{"formula": "CoP₄ (cobalt phosphide)", "sg": "P2₁/c", "xc": "ML-r2SCAN", "plasma energy ħω_p [eV]": 2.66}
{"formula": "PaHfC₂ (protactinium hafnium carbide)", "sg": "Cmm2", "xc": "ML-r2SCAN", "r2SCAN plasma frequency [eV]": 3.55}
{"formula": "Hf₉Zr₂TiGa₈Pd₂", "sg": "P1", "xc": "ML-r2SCAN", "plasma energy ħω_p [eV]": 2.17}
{"formula": "Ho2Ta3Ni8P", "sg": "P42/mnm", "xc": "ML-r2SCAN", "plasma energy ħω_p [eV]": 2.33}
{"formula": "intermetallic RhCu₂Al₃", "sg": "P-3m1", "xc": "ML-r2SCAN", "plasma energy ħω_p [eV]": 6.11}
{"formula": "Ba7SrTi8Al8Zn8", "sg": "F-43m", "xc": "ML-r2SCAN", "plasma energy ħω_p [eV]": 1.26}
{"formula": "Y₅Sc₅Ge₆ (yttrium scandium germanide)", "sg": "Amm2", "xc": "ML-r2SCAN", "plasma energy ħω_p [eV]": 1.65}
{"formula": "Mn₂RuN (manganese ruthenium nitride)", "sg": "R3m", "xc": "ML-r2SCAN", "plasma energy ħω_p [eV]": 3.22}
{"formula": "intermetallic CaAu₂Al", "sg": "P6₃/mmc", "xc": "ML-r2SCAN", "plasma energy ħω_p [eV]": 5.90}
{"formula": "Sr₂Hf₃InGe₃ (strontium hafnium indium germanide)", "sg": "P4/mbm", "xc": "ML-r²SCAN, from the Fermi surface", "⟨ħω_p⟩ [eV]": 2.43}
{"formula": "Zr₄N₃ (zirconium nitride)", "sg": "Cmcm", "xc": "ML-r2SCAN", "plasma energy ħω_p [eV]": 3.41}
{"formula": "intermetallic BaCaSn₃", "sg": "P4₂/mmc", "xc": "ML-r2SCAN", "plasma energy ħω_p [eV]": 3.04}
{"formula": "Ac₂NiN (actinium nickel nitride)", "sg": "Cmcm", "xc": "ML-r²SCAN+rVV10", "plasma energy ħω_p [eV]": 3.53}
{"formula": "TiRhSi (titanium rhodium silicide)", "sg": "Pnma", "xc": "ML-r2SCAN", "plasma energy ħω_p [eV]": 2.64}
{"formula": "intermetallic Ca₅In₄Fe₃Ag₆", "sg": "P-3m1", "xc": "ML-r2SCAN", "plasma energy ħω_p [eV]": 2.94}
{"formula": "LaPt₇Sb₂P₂", "sg": "I4/mmm", "xc": "ML-r2SCAN", "plasma energy ħω_p [eV]": 4.05}